{"compound": "IrP3O9", "space_group": "P-1", "method": "ML-r2SCAN meta-GGA", "vibrational free energy (600 K) [meV/atom]": 13}
{"compound": "Y2S3 (yttrium sesquisulfide)", "space_group": "Pnma", "method": "ML-r²SCAN+rVV10", "vibrational free energy (600 K) [meV/atom]": -124}
{"compound": "Cs2CdSiTe2Se2", "space_group": "P21/m", "method": "ML-r²SCAN+rVV10", "vibrational free energy (600 K) [meV/atom]": -240}
{"compound": "FrSbS3", "space_group": "P21", "method": "ML-r²SCAN+rVV10", "vibrational free energy (600 K) [meV/atom]": -204}
{"compound": "Ba2Se3Te", "space_group": "P1", "method": "ML-r²SCAN+rVV10", "vibrational free energy (600 K) [meV/atom]": -241}
{"compound": "Li12Mn6Ge2Se3S8", "space_group": "Cc", "method": "ML-r2SCAN meta-GGA", "vibrational free energy (600 K) [meV/atom]": -113}
{"compound": "CoCrO4 (cobalt(II) chromate)", "space_group": "Pnma", "method": "ML-r²SCAN+U", "vibrational free energy (600 K) [meV/atom]": -34}
{"compound": "KRbCr2S4", "space_group": "C2/c", "method": "ML-r2SCAN meta-GGA", "vibrational free energy (600 K) [meV/atom]": -136}
{"compound": "PdScTaO6", "space_group": "P42nm", "method": "ML-r2SCAN meta-GGA", "vibrational free energy (600 K) [meV/atom]": -31}
{"compound": "CsZrBr5F6", "space_group": "P42/m", "method": "ML-r2SCAN meta-GGA", "vibrational free energy (600 K) [meV/atom]": -178}
{"compound": "Si3Ge3Pd8", "space_group": "Pmm2", "method": "ML-r2SCAN meta-GGA", "vibrational free energy (600 K) [meV/atom]": -157}
{"compound": "MgAlSiN3", "space_group": "P21", "method": "ML-r2SCAN meta-GGA", "vibrational free energy (600 K) [meV/atom]": 32}
{"compound": "Zr3Al4Sn3SN3", "space_group": "P21/m", "method": "ML-r2SCAN meta-GGA", "vibrational free energy (600 K) [meV/atom]": -96}
{"compound": "DyCrO3", "space_group": "Pnma", "method": "ML-r²SCAN+U", "vibrational free energy (600 K) [meV/atom]": -39}
{"compound": "Zn3In2Te6", "space_group": "R3", "method": "ML-r²SCAN+rVV10", "vibrational free energy (600 K) [meV/atom]": -221}
{"compound": "PtCu2F8", "space_group": "P-1", "method": "ML-r²SCAN+rVV10", "vibrational free energy (600 K) [meV/atom]": -84}
{"compound": "InSi64", "space_group": "P-43m", "method": "ML-r2SCAN meta-GGA", "vibrational free energy (600 K) [meV/atom]": -55}
{"compound": "Ni5Si", "space_group": "Cmmm", "method": "ML-r2SCAN meta-GGA", "vibrational free energy (600 K) [meV/atom]": -102}
{"compound": "MgZnPo2", "space_group": "Amm2", "method": "ML-r²SCAN+rVV10", "vibrational free energy (600 K) [meV/atom]": -233}
{"compound": "Rb2CuVS4", "space_group": "Fddd", "method": "ML-r²SCAN+rVV10", "vibrational free energy (600 K) [meV/atom]": -157}
{"compound": "ZnMgV2O7", "space_group": "P-1", "method": "ML-r2SCAN meta-GGA", "vibrational free energy (600 K) [meV/atom]": -34}
{"compound": "ZrTiMn2Co2S8", "space_group": "Fm-3m", "method": "ML-r2SCAN meta-GGA", "vibrational free energy (600 K) [meV/atom]": -119}
{"compound": "Au2VGa", "space_group": "Fm-3m", "method": "ML-r2SCAN meta-GGA", "vibrational free energy (600 K) [meV/atom]": -223}
{"compound": "BeSn2Si2O7", "space_group": "P-421m", "method": "ML-r2SCAN meta-GGA", "vibrational free energy (600 K) [meV/atom]": -20}